About these data: all values are estimated by a machine-learned model of the named method and are neither calculated nor measured. Some random noise has been added.

For the segregation energy per atom (most stable interface position minus a position inside the semiconductor) for substitutional Ge on the Si site at the Si(111) face beneath a layer of Mo$_{3}$Si (remark: an idealized interface), the ML-DFT (r2SCAN) value is 0.1 eV.
According to ML-DFT (r2SCAN), the segregation energy per atom (most stable interface position minus a position inside the semiconductor) for interstitial Li at the interface of Si(100) with an overlayer of a-In$_{0.9}$P$_{0.1}$O$_{1.6}$ (remark: an idealized interface; a learned potential made the glass) equals -2.7 eV.
If ML-DFT (r2SCAN) is used for a substitutional In atom placed at the YZn (relaxed from COD 1541248)-on-Si(110) interface (remark: an idealized interface), the resulting solute segregation energy (energy with the dopant at its preferred interface site less that with it in the semiconductor) is -1.5 eV.
The short answer is that the ML-DFT (r2SCAN) dopant segregation energy (positive if the dopant prefers the semiconductor interior to every interface site) for the N-on-Ge substitution at the junction of Y$_{3}$Si$_{5}$ (AlB2 type with ordered vacancies) and Ge(100) (remark: an idealized interface) is -2.7 eV.
Entry for the Sb-on-Ge substitution at the interface of RhSi on Ge(110) (remark: an idealized interface): ML-DFT (r2SCAN) interface segregation energy (lowest-energy interface site minus semiconductor bulk site) = -1.16 eV.
Checked the ML-DFT (r2SCAN) minimum segregation energy (interface minus semiconductor interior, at the most favourable site) for Pd at an interstitial site at the plane of contact between NiGa (CsCl type) and SiGe(100) (remark: an idealized interface) and got -1.4 eV.
In this work, the segregation energy (dopant energy at the best interface site minus that inside the semiconductor) for Pt at an interstitial site sitting between the ErSi (CrB type) film and the Ge(110) surface (remark: an idealized interface) at the ML-DFT (r2SCAN) level is about -2.38 eV.
[ML-DFT (r2SCAN)] The segregation energy (energy change on moving the dopant from inside the semiconductor to its most stable interface site) for In substituting for Si at the plane of contact between Pt and Si(100) (remark: an idealized interface) is about -1.4 eV.
ML-DFT (r2SCAN) puts the segregation energy (final minus initial energy as the dopant leaves the semiconductor interior for the best interface site) for O at an interstitial site where ScSi meets Si(111) (remark: an idealized interface) at -1.1 eV.
The best-site segregation energy that ML-DFT (r2SCAN) assigns to an extra Mo atom between lattice sites at the junction of ZrGe and Ge(100) (remark: an idealized interface) is -3.5 eV.
The ML-DFT (r2SCAN) data give the interfacial segregation energy (energy at the preferred interface site, taking the semiconductor interior as zero) for substitutional Al on the Si site located at the Si(110)/Zr$_{5}$Te$_{4}$ (relaxed from COD 8101423) boundary (remark: an idealized interface) as -1.4 eV.
The ML-DFT (r2SCAN) interface segregation energy (referenced to the dopant inside the semiconductor, negative if the best interface site attracts it) for the Te_Si substitutional defect sitting between the Be film and the Si(110) surface (remark: an idealized interface) is about -1.5 eV.
Note on one In atom in place of a host Si atom at the interface of LaSn$_{3}$ on Si(100) (remark: an idealized interface): segregation energy per dopant atom with ML-DFT (r2SCAN) is about -1.6 eV.
In the case of an interface between Rh$_{2}$Si and SiGe(100) containing S on a host lattice site (remark: an idealized interface), the best-site segregation energy (interface minus semiconductor interior) from ML-DFT (r2SCAN) is -2.2 eV.
In this work, the solute segregation energy (energy with the dopant at its preferred interface site less that with it in the semiconductor) for the Mo interstitial at the junction of a-Al$_{2}$Hf$_{2}$O$_{7}$ and Si(100) (remark: an idealized interface; a learned potential made the glass) at the ML-DFT (r2SCAN) level is about 0.08 eV.
The entry for an interface between SrGe and Si(110) containing a single Zr interstitial (remark: an idealized interface) records the ML-DFT (r2SCAN) interface segregation energy as -1.2 eV.
